Estimated by a model fitted to DFT

cubic BAs (#216), complex formed by H at an interstitial site and B-site Sn (H(i)–Sn(B)) by ML-HSE06 → association energy (Sn(B)[+] + H(i)[0] -> (Sn(B)-H(i))[+], positive if bound) 0.16 eV
cuprite Cu2O, complex formed by C at an interstitial site and O-site S (C(i)–S(O)) by ML-HSE06 → association energy (S(O)[0] + C(i)[2+] -> (S(O)-C(i))[2+], positive if bound) 0.46 eV
C (Fd-3m), P on C's site next to interstitial Cu by estimated HSE06 → association energy (neutral defects, positive if bound) 2.23 eV
C-type Sc2O3, complex formed by Sc-site W and Sc-site In (W(Sc)–In(Sc)) by ML-HSE06 → association energy (In(Sc)[0] + W(Sc)[0] -> (In(Sc)-W(Sc))[0], positive if bound) 0.09 eV